* Cs3OsO4(OH)2 (P2_1/m, no. 11): ML-r2SCAN shifted to the HSE06 gap long-wavelength limit of the optical refractive index n∞ 1.85